Properties predicted by machine learning for real and hypothetical materials (not first-principles results)

Compound & Method & Remark & Predicted E$_{Tauc}$ [eV] \\
\hline
amorphous lanthanum silicon bismuth oxide (Si/(La+Si+Bi) = 0.15, Bi/(La+Si+Bi) = 0.1) & ML-r2SCAN with HSE06's shift & a learned potential made the glass; this method failed a lab check & 4.12 \\
amorphous bismuth zirconium oxide (Zr/(Bi+Zr) = 0.42) & ML-r2SCAN with HSE06's shift & a learned potential made the glass; this method failed a lab check & 3.46 \\
a-Sb-Se-S-Ge (23 at.% Se, 20 at.% S and 13 at.% Ge, balance Sb) & ML-r2SCAN with HSE06's shift & a learned potential made the glass; this method failed a lab check & 0.69 \\
a-BSiHfON (30.4 at.% B, 8.1 at.% Si, 2 at.% Hf, 46.3 at.% O and 13.1 at.% N) & ML-r2SCAN with HSE06's shift & a learned potential made the glass; this method failed a lab check & 5.30 \\
a-Si-Zr-Ti-O (cation ratio Si:Zr:Ti = 51:36:13) & ML-r2SCAN with HSE06's shift & a learned potential made the glass; this method failed a lab check & 4.66 \\
amorphous Ga-Al-Bi alloy (39 at.% Al and 9 at.% Bi, balance Ga) & ML-r2SCAN with HSE06's shift & a learned potential made the glass; this method failed a lab check & 1.44 \\
amorphous Bi54La46 oxide & ML-r2SCAN with HSE06's shift & a learned potential made the glass; this method failed a lab check & 3.23 \\
amorphous silicon barium aluminum bismuth oxide (Ba/(Si+Ba+Al+Bi) = 0.26, Al/(Si+Ba+Al+Bi) = 0.15, Bi/(Si+Ba+Al+Bi) = 0.04) & ML-r2SCAN with HSE06's shift & a learned potential made the glass; this method failed a lab check & 5.44 \\
amorphous boron calcium phosphorus oxide (Ca/(B+Ca+P) = 0.18, P/(B+Ca+P) = 0.15) & ML-r2SCAN with HSE06's shift & a learned potential made the glass; this method failed a lab check & 7.38 \\
a-As-Se-Sb (39 at.% Se and 16 at.% Sb, balance As) & ML-r2SCAN with HSE06's shift & a learned potential made the glass; this method failed a lab check & 1.10 \\
a-S-Sb-Ge (37 at.% Sb and 25 at.% Ge, balance S) & ML-r2SCAN with HSE06's shift & a learned potential made the glass; this method failed a lab check & 0.55 \\
a-Se-Sb-Ba (17 at.% Sb and 10 at.% Ba, balance Se) & ML-r2SCAN with HSE06's shift & a learned potential made the glass; this method failed a lab check & 1.38 \\